Surrogate-model predictions

{"compound": "fcc Rh", "system": "Vac_Rh-mediated Ga_Rh diffusion", "method": "ML-r²SCAN", "migration barrier [eV]": 1.69}